compound  method  remark  static k value
amorphous In51Si29Fe20 oxide  ML-DFT (r2SCAN)  a learned potential made the glass  11.7
amorphous Si87Zr13 oxynitride with 14% N  ML-DFT (r2SCAN)  a learned potential made the glass  5.55
amorphous Sn78Ga12Hf10 oxide  ML-DFT (r2SCAN)  a learned potential made the glass  14.8
amorphous S12Ge6Nb82  ML-DFT (r2SCAN)  a learned potential made the glass  18.5
a-La-Al-Zr-O (cation ratio La:Al:Zr = 46:38:16)  ML-DFT (r2SCAN)  a learned potential made the glass  19.0
a-Hf24Ba18.9O37.7N19.4  ML-DFT (r2SCAN)  a learned potential made the glass  16.8
a-Ge-Se-S (30 at.% Se and 9 at.% S, balance Ge)  ML-DFT (r2SCAN)  a learned potential made the glass  21.5
a-IGZO (Ga:In:Zn = 70:23:7)  ML-DFT (r2SCAN)  a learned potential made the glass  12.6
a-Hf-Ta-Si-O (cation ratio Hf:Ta:Si = 56:29:15)  ML-DFT (r2SCAN)  a learned potential made the glass  15.4
a-Hf-Si-Sc-O (cation ratio Hf:Si:Sc = 63:30:7)  ML-DFT (r2SCAN)  a learned potential made the glass  13.1
a-In-Si-Zn-Sn-O (cation ratio In:Si:Zn:Sn = 57:22:12:9)  ML-DFT (r2SCAN)  a learned potential made the glass  12.8
a-Si25Y8.9Al6.5O32.8N26.8  ML-DFT (r2SCAN)  a learned potential made the glass  10.2
a-Al-Si-P-O (cation ratio Al:Si:P = 47:47:6)  ML-DFT (r2SCAN)  a learned potential made the glass  5.34
a-Ta27.5B2.4O65.9N4.2  ML-DFT (r2SCAN)  a learned potential made the glass  18.7
a-Zr-Pb-O (cation ratio Zr:Pb = 84:16)  ML-DFT (r2SCAN)  a learned potential made the glass  24.2
amorphous Si76Al24 oxynitride with 51% N  ML-DFT (r2SCAN)  a learned potential made the glass  7.26
a-N-B-Si-Co (39 at.% B, 10 at.% Si and 4 at.% Co, balance N, 2.497 g/cc)  ML-DFT (r2SCAN)  a learned potential made the glass  7.8
a-Zr-Si-Ca-O (cation ratio Zr:Si:Ca = 85:10:5)  ML-DFT (r2SCAN)  a learned potential made the glass  21.0
amorphous Si89Cr11 oxynitride with 50% N  ML-DFT (r2SCAN)  a learned potential made the glass  7.07
amorphous Y97In3 oxide  ML-DFT (r2SCAN)  a learned potential made the glass  18.1
a-Ge-Se-Ga (25 at.% Se and 5 at.% Ga, balance Ge)  ML-DFT (r2SCAN)  a learned potential made the glass  21.3
amorphous Si93Ca7 oxynitride with 90% N  ML-DFT (r2SCAN)  a learned potential made the glass  8.9
amorphous In35Ga28Zn25Sb12 oxide  ML-DFT (r2SCAN)  a learned potential made the glass  14.2
a-Hf-Si-La-O (cation ratio Hf:Si:La = 86:10:4)  ML-DFT (r2SCAN)  a learned potential made the glass  17.5
a-Nb-Se-B (35 at.% Se and 25 at.% B, balance Nb)  ML-DFT (r2SCAN)  a learned potential made the glass  17.0
amorphous Ge52S30Se18  ML-DFT (r2SCAN)  a learned potential made the glass  19.0
amorphous Si55C45 at 2.618 g/cm³  ML-DFT (r2SCAN)  a learned potential made the glass  14.3
a-Zr-Hf-Si-La-O (cation ratio Zr:Hf:Si:La = 36:25:24:15)  ML-DFT (r2SCAN)  a learned potential made the glass  16.9
a-Ge23.4Al11.1La5.2O38.6N21.7  ML-DFT (r2SCAN)  a learned potential made the glass  12.2
a-Hf-Zr-Al-O (cation ratio Hf:Zr:Al = 40:34:26)  ML-DFT (r2SCAN)  a learned potential made the glass  18.2
a-Te-In-As (23 at.% In and 11 at.% As, balance Te)  ML-DFT (r2SCAN)  a learned potential made the glass  26.4
a-Ta-Zn-O (cation ratio Ta:Zn = 95:5)  ML-DFT (r2SCAN)  a learned potential made the glass  19.3